Every entry in this file is a machine-learned estimate of what the listed functional would return, not a calculated or measured result. Some random noise has been added.

For Al on Ge's site next to interstitial Mo in diamond-cubic Ge (Fd-3m), the Eb for neutral defects (isolated defects minus complex) at the estimated HSE level of theory is 1.47 eV.
For Ni at an interstitial site attached to a vacancy decorated with two Mg on adjacent substitutional sites in α-germanium, the interstitial binding energy (relative to the existing neutral cluster and a distant neutral interstitial, positive if bound) expected from estimated HSE is 1.6 eV.
Modelling As on Ge's site next to Be on Ge's site in zinc-blende SiGe (F-43m, an ordered alloy) with estimated HSE, one finds that the binding energy (positive if they attract) (between neutral defects) is 1.39 eV.
With estimated HSE, the total neutral-cluster binding energy for a vacancy decorated with two N and two P on adjacent substitutional sites in diamond-cubic germanium (Fd-3m) is 6.2 eV.
Density functional theory with estimated HSE puts the capture energy (drop in energy on adding one neutral interstitial to the neutral cluster) for a single Hf interstitial attached to a vacancy with four Ge on neighbouring lattice sites in diamond cubic Si at 3.16 eV.
For the pair binding energy (positive means attraction) for neutral defects for the As–Pd complex (As_Si–Pd_Si) in diamond cubic silicon (No. 227), the estimated HSE value is 1.79 eV.
As for the S-W pair (S_i–W_i) in silicon, the binding energy Eb (neutral pair from neutral constituents, isolated defects minus complex) with estimated HSE comes out at about 0.0 eV.
For a system consisting of Hf on Si's site next to interstitial Mo in diamond cubic Si (Fd-3m), the estimated HSE E_b (positive if bound) for neutral pair from neutral constituents is 1.7 eV.
